# Approximate values from a learned model for real and hypothetical materials (not simulated directly)

In0.125Al0.6875Ga0.1875As0.5625P0.4375/In0.5Al0.5P on AlAs0.1875P0.8125(001)
functional: ML-HSE06+SOC
remark: this method failed a lab check
barrier height for electrons going from the first layer to the second layer: -0.03 eV

In₀.₀₆₂₅Al₀.₂₅Ga₀.₆₈₇₅N/Al₀.₁₈₇₅Ga₀.₈₁₂₅N heterostructure on Mg₀.₃₁₂₅Zn₀.₆₈₇₅O(101̄0)
functional: ML-HSE06+SOC
remark: this method failed a lab check
barrier height for electrons going from the first layer to the second layer: 0.09 eV

GaAs0.0625Sb0.9375/Zn0.5Cd0.5Se0.6875Te0.3125 on InP(001)
functional: ML-HSE06+SOC
remark: this method failed a lab check
barrier height for electrons going from the first layer to the second layer: -0.46 eV

GaSb/In₀.₂₅Al₀.₇₅As₀.₃₁₂₅Sb₀.₆₈₇₅ heterostructure on In₀.₁₂₅Al₀.₈₇₅Sb(001)
functional: ML-HSE06+SOC
remark: this method failed a lab check
barrier height for electrons going from the first layer to the second layer: 0.43 eV

Al0.125Ga0.875As/In0.0625Al0.75Ga0.1875As0.3125P0.6875 on Al0.75Ga0.25As(110)
functional: ML-HSE06+SOC
remark: this method failed a lab check
barrier height for electrons going from the first layer to the second layer: -0.01 eV

Al0.8125Ga0.1875As0.375Sb0.625/In0.25Al0.5Ga0.25Sb on In0.75Al0.25As(001)
functional: ML-HSE06+SOC
remark: this method failed a lab check
barrier height for electrons going from the first layer to the second layer: 0.03 eV

In₀.₇₅Al₀.₂₅As/Hg₀.₃₇₅Zn₀.₆₂₅S₀.₂₅Se₀.₇₅ heterostructure on AlAs₀.₃₁₂₅Sb₀.₆₈₇₅(001)
functional: ML-HSE06+SOC
remark: this method failed a lab check
barrier height for electrons going from the first layer to the second layer: -0.21 eV

InP/AlAs₀.₆₂₅Sb₀.₃₇₅ heterostructure on GaSb(001)
functional: ML-HSE06+SOC
remark: this method failed a lab check
barrier height for electrons going from the first layer to the second layer: 0.53 eV

CdS₀.₄₃₇₅Se₀.₅₆₂₅/In₀.₈₇₅Al₀.₁₂₅As₀.₈₇₅Sb₀.₁₂₅ heterostructure on GaSb(001)
functional: ML-HSE06+SOC
remark: this method failed a lab check
barrier height for electrons going from the first layer to the second layer: -0.16 eV

Hg₀.₄₃₇₅Cd₀.₅₆₂₅S/In₀.₉₃₇₅Ga₀.₀₆₂₅P heterostructure on In₀.₆₂₅Al₀.₃₇₅As(001)
functional: ML-HSE06+SOC
remark: this method failed a lab check
barrier height for electrons going from the first layer to the second layer: 0.61 eV

Al0.6875Ga0.3125As/GaAs0.625P0.375 on In0.625Al0.375As(001)
functional: ML-HSE06+SOC
remark: this method failed a lab check
barrier height for electrons going from the first layer to the second layer: -0.30 eV

In₀.₇₅Ga₀.₂₅As₀.₃₁₂₅P₀.₆₈₇₅/Al₀.₅Ga₀.₅P heterostructure on GaP(001)
functional: ML-HSE06+SOC
remark: this method failed a lab check
barrier height for electrons going from the first layer to the second layer: 0.21 eV

Ge₀.₈₇₅Sn₀.₁₂₅/Si₀.₇₈₁₂₅Ge₀.₁₈₇₅Sn₀.₀₃₁₂₅ heterostructure on Si₀.₇₅Ge₀.₂₅(001)
functional: ML-HSE06+SOC
remark: this method failed a lab check
barrier height for electrons going from the first layer to the second layer: -0.23 eV

In0.5625Ga0.4375As/In0.8125Al0.1875As0.875Sb0.125 on GaAs(001)
functional: ML-HSE06+SOC
remark: this method failed a lab check
barrier height for electrons going from the first layer to the second layer: 0.08 eV

In₀.₈₇₅Ga₀.₁₂₅As/In₀.₀₆₂₅Ga₀.₉₃₇₅As heterostructure on AlAs(001)
functional: ML-HSE06+SOC
remark: this method failed a lab check
barrier height for electrons going from the first layer to the second layer: 0.48 eV

GaAs0.125P0.875/In0.625Al0.375P on GaAs(001)
functional: ML-HSE06+SOC
remark: this method failed a lab check
barrier height for electrons going from the first layer to the second layer: 0.21 eV